crystal  space group  case  theory  formation energy [eV]
YIn2(AlO3)3  No. 139  neutral vacancy on the oxygen sublattice, oxygen-rich environment  ML-DFT (r2SCAN)  5.09
Ti8Mo2Pt  No. 12  neutral vacancy on the titanium sublattice, titanium-rich environment  ML-DFT (r2SCAN)  1.90
MgAs  No. 61  neutral vacancy on the arsenic sublattice, arsenic-rich environment  ML-DFT (r2SCAN)  2.27
MgCr2O4  No. 46  neutral vacancy on the chromium sublattice, chromium-rich environment  ML-r2SCAN+U  6.34
ZrGe3O8  No. 152  neutral vacancy on the oxygen sublattice, oxygen-rich environment  ML-hybrid DFT (HSE06)  3.26
Ge9Mo4O3  No. 194  neutral vacancy on the oxygen sublattice, oxygen-rich environment  ML-DFT (r2SCAN)  3.39
Ti7Ga7N11  P-1  neutral N vacancy, N-rich  ML-DFT (r2SCAN)  1.94
BaAlGe3  I4mm  neutral Al vacancy, Al-rich  ML-DFT (r2SCAN)  0.67
Ca5Be5C2N4  No. 3  neutral vacancy on the nitrogen sublattice, nitrogen-rich environment  ML-DFT (r2SCAN)  4.06
Th3Ni3Sn4  No. 220  neutral vacancy on the nickel sublattice, nickel-rich environment  ML-DFT (r2SCAN)  0.81
HfCo2Si2  No. 139  neutral vacancy on the cobalt sublattice, cobalt-rich environment  ML-DFT (r2SCAN)  1.53
C2H7GdO8S  P-1  neutral H vacancy, H-rich  ML-DFT (r2SCAN)  2.04
TbRhSn  Pnma  neutral Sn vacancy, Sn-rich  ML-r2SCAN+rVV10  3.08
TaNiC  No. 156  neutral vacancy on the carbon sublattice, carbon-rich environment  ML-DFT (r2SCAN)  0.82
C16H15BrN2O  No. 2  neutral vacancy on the oxygen sublattice, oxygen-rich environment  ML-r2SCAN+rVV10  2.98
NbSiSb  P4/nmm  neutral Si vacancy, Si-rich  ML-DFT (r2SCAN)  2.20